Surrogate-model predictions for known or invented materials (not calculations)

Q: What does ML-r2SCAN+rVV10 give for monolayer PtS2 on Al(110)?
A: The W_ad (unrelaxed) is 1.0 J m-2.

Q: What does ML-r2SCAN give for tetragonal bismuth tantalate (space group P-4, No. 81) (remark: without LO-TO splitting)?
A: The ω_max(Γ) is 851 cm⁻¹.

Q: What does ML-RPBE give for the (11-20) surface of Ca4MgZn3 (space group R-3m)?
A: The ΔE_O (RPBE) is -2.1 eV.

Q: What does ML-r2SCAN give for cubic NSc3Si (space group Pm-3m, No. 221)?
A: The estimated band-gap energy is 0.0 eV.

Q: What does ML-r2SCAN+rVV10 give for amorphous Mg31As8Se61 (remark: a learned potential made the glass)?
A: The mass density ρ_m is 4.0 g/cm^3.

Q: What does ML-r2SCAN+U give for Ba2NiNbO6 (space group Fm-3m)?
A: The plasma frequency ω_p is 2.2 eV.

Task: estimate the ML-r2SCAN+rVV10 with HSE06 band edges result for P-3m1 La2O2S(0001) on I-42d CuInSe2(103).
Answer: hole barrier from La2O2S into CuInSe2 -1.2 eV

Q: What does ML-r2SCAN give for dilute-limit Ru incorporation in hexagonal titanium (space group P6_3/mmc, No. 194)?
A: The enthalpy of solution from the pure element is -0.2 eV.